Estimates, from a fitted model

For each compound: ML-estimated a lattice parameter [Å]; ML-estimated Debye characteristic temperature [kelvins]; ML-estimated heat of formation [eV/atom]; ML-estimated coefficient of linear thermal expansion [10⁻⁶/K]
Fm-3m CNb0.5V0.5 = 4.170, 846, -0.62, 7.9
Li-Zn-Ga compound LiZn0.68Ga0.32 (Fd-3m) = 7.62, 341, -0.25, 29
Sr-Na-Cd-Au compound Sr0.42Na6Cd16Au6.58 (Fm-3m) = 11.34, 180, -0.26, 26
P-3m1 MgCu3H6Br2O6 = 6.027, 322, -1.2, 15
thallium europium bromide (Tl4EuBr6) (P4nc) = 10.05, 112, -1.3, 27
R-3c Rb6Cl4O = 10.69, 167, -1.9, 33
cobalt palladium oxide (CoPd3O4) (Pm-3n) = 4.226, 366, -0.8, 6.8